Estimates, from a fitted model

For each compound: ML-estimated ionization energy [electron volts]; ML-estimated highest optical phonon frequency [cm⁻¹]
Rh4Cu5C3S3O11: 5.7, 1410
ZrS1.1Se0.9: 6.6, 320
SnAgCl3: 6.9, 241
NiIO3: 6.9, 717
BaCa2As2 (P-3m1): 3.8, 206
CoBHO3: 6.2, 2446
Cs3As2F9: 7.5, 602
B5F4: 6.7, 1479
LaSeCl: 6.3, 235
Zn0.55Sn1.45N2: 5.3, 662
Zn2O: 5.9, 467
K0.7Rb0.3ScSi2O6: 6.7, 1091
HgH6SeNCl3 (Pc): 6.8, 2417
Dy0.9Pr0.1Br3: 7.7, 205
ZrNa8As4: 3.2, 270
CuCS2: 5.7, 1319